| crystal | symmetry | system | functional | remark | result |
|---|---|---|---|---|---|
| W(110)–Ta2O5(110) (B-type pentoxide structure) interface | - | - | ML-r2SCAN+rVV10 | this method failed a lab check | interfacial cleavage energy 1.66 J/m² |
| Ca3Zn3Hf | P4/mmm | (112)-oriented surface | ML-DFT-r2SCAN | - | vacuum work function 3.00 eV |
| InNa3F6 | R-3 | - | ML-DFT-r2SCAN | - | estimated bandgap energy 6.17 eV |
| non-crystalline S0.71Si0.29 | - | - | ML-r2SCAN+D3 | a learned potential made the glass | form. energy -0.58 eV atom⁻¹ |
| a-Fe0.84Ta0.16 | - | - | ML-DFT-r2SCAN | a learned potential made the glass | gravimetric density 9.80 g/cm³ |
| KNaTl6S4 | P422 | - | ML-r2SCAN+rVV10 | - | formation energy from the elements -0.64 eV atom⁻¹ |
| In3AsP2 | Cc | Se_P | ML-DFT-HSE06 | further charges may be stable | (0/1+) thermodynamic transition level above the valence band edge 1.08 eV |
| BiAu4Sb3 | P3 | (10-13)-oriented surface | ML-DFT-r2SCAN | - | vacuum work function 4.50 eV |
| Th2Cu2In | P4/mbm | - | ML-DFT-r2SCAN | - | formation energy from the elements -0.29 eV atom⁻¹ |
| Au2BaSb2 | I4/mmm | - | ML-DFT-r2SCAN | - | formation energy from the elements -0.59 eV atom⁻¹ |
| RhLu3O6 | P21/c | - | ML-DFT-r2SCAN | without LO-TO splitting | maximum zone-center phonon frequency (no LO-TO splitting) 656 cm^-1 |
| a-SnBPbOx (Sn:B:Pb = 72:14:14) | - | - | ML-r2SCAN+rVV10 | a learned potential made the glass | gravimetric density 6.39 g/cm³ |